These notes report only estimates from a machine-learned model of what the named methods would give, not calculations or measurements. Some random noise has been added.

Here the interstitial trapping energy for Si-I containing one chromium atom in an interstitial position attached to the vacancy-dopant cluster Se3V (remark: all defects neutral) is given by estimated HSE06 as 1.21 eV.
[estimated r²SCAN] The work of separation after relaxation for a film of Pt3Sn(111) on litharge-structured PbO(001) with sulfur at an areal density of 11.4 nm^-2 at the interface (remark: not checked against measurements) is about 0.12 J m-2.
As for substitutional Sc on the Si site adjacent to substitutional Re on the Ge site (Sc$_{\mathrm{Si}}$–Re$_{\mathrm{Ge}}$) in zinc-blende SiGe (F-43m, cubic, ordered alloy structure), the binding energy (positive if they attract) (between neutral defects) with estimated HSE06 comes out at 1.7 eV.
Entry for a layer of Rh(001) on a substrate of zircon-structured ScPO4(100) with 4.4 atoms/nm² of fluorine sandwiched between them (remark: this method failed a lab check: a work of adhesion's change between two substrates): estimated r²SCAN+rVV10 work of separation (relaxed, with the impurity staying on whichever surface gives the lower energy) = 1.2 J m-2.
With estimated r²SCAN, the segregation energy for an interstitial palladium atom placed at the HfGe-on-SiGe(001) interface (remark: an idealized interface) is -2.1 eV.
For vanadium on Si's site next to interstitial Sc in zinc-blende SiGe (F-43m, an ordered alloy), the binding energy of the complex for neutral pair from neutral constituents (positive if bound) expected from estimated HSE06 is 2.0 eV.
The estimated r²SCAN prediction for the relaxed film-substrate work of separation of the TiAl(101)/Ti-ended 211 MAX-structured Ti2SnC(0001) stack with 5.8e14 oxygen atoms per square centimetre between the layers (remark: not checked against measurements) is 2.6 J m-2.
